* NaScO2 (Fd-3m): ML-r²SCAN electronic permittivity by r2SCAN 3.6
* La2CaF8 (Fmm2, no. 42): ML-r²SCAN electronic permittivity 2.5
* Zr3Ca6Si2B4O22 (C2/c, no. 15): ML-r²SCAN electronic permittivity 3.4
* ScCuSrTe3 (Pnma, no. 62): ML-r2SCAN and PBEsol+U electronic permittivity 11
* AlCdPS (Cmm2, no. 35): ML-r2SCANh electronic permittivity 6.2
* iron borate (R-3c, no. 167): ML-HSE06 electronic permittivity 4.4
* CdDyRbS3 (Cmcm, no. 63): ML-r2SCAN and r2SCAN+rVV10 electronic permittivity 4.5
* FeCaTeO6 (I-42m, no. 121): ML-r2SCAN+U and HSE06 electronic permittivity 4.4
* Ba3CaAs2OsO13 (P21, no. 4): ML-HSE06 electronic permittivity 3.3
* barium yttrium oxide (R-3m, no. 166): ML-HSE06 electronic permittivity 3.8
* Ra3BaF8 (Cm, no. 8): ML-HSE06 electronic permittivity 2.3
* Li3Ba4Te2P3O17 (Pnma, no. 62): ML-HSE06 electronic permittivity 3.0
* Zn2HfCe3Ba3O13 (P3m1, no. 156): ML-HSE06 electronic permittivity 4.4
* CuNa2AsS4 (C2, no. 5): ML-r²SCAN electronic permittivity 5.5
* PbZnSrO3 (C2/c, no. 15): ML-r²SCAN electronic permittivity by r2SCAN 4.5
* DyYAl6O12 (P21/c): ML-HSE06 electronic permittivity 3.1
* BaO (P-6m2): ML-HSE06, on the structure from r2SCAN electronic permittivity 3.8
* Na3Co3Ge4O14 (Cm): ML-r²SCAN electronic permittivity 4.1
* InTlSc2Li6Cl14 (C2, no. 5): ML-HSE06 electronic permittivity 3.2
* Cu2ZnGeAl2S2 (C2, no. 5): ML-r²SCAN electronic permittivity 10
* Sr2LaTaO6 (P21/c): ML-HSE06 electronic permittivity 3.9
* ZrZnN2 (P3m1, no. 156): ML-r²SCAN electronic permittivity by r2SCAN 7.8
* copper metaphosphate (P-62m, no. 189): ML-r2SCAN and HSE06 electronic permittivity 2.7
* Ba7Ta4MoO20 (P3m1): ML-r²SCAN electronic permittivity by r2SCAN 4.3
* TaPO5 (Cc, no. 9): ML-r2SCAN+U electronic permittivity 3.5
* zinc chloride (R-3m, no. 166): ML-HSE06 electronic permittivity 3.2
* Mg12SiGe2Te18 (Cc): ML-r2SCAN and r2SCAN+rVV10 electronic permittivity 6.4
* Rb3B3Se10 (P-1, no. 2): ML-HSE06, on the structure from r2SCAN+rVV10 electronic permittivity in HSE06 4.6
* LaRbCl4 (Pnma, no. 62): ML-r²SCAN electronic permittivity 3.0
* monoclinic Li2CoS2O8: ML-HSE06 electronic permittivity 2.5
* GaLaOS2 (Pbcm, no. 57): ML-r²SCAN electronic permittivity 6.1
* NaHf6(CN2)2F21 (Fmm2): ML-r2SCANh electronic permittivity 2.3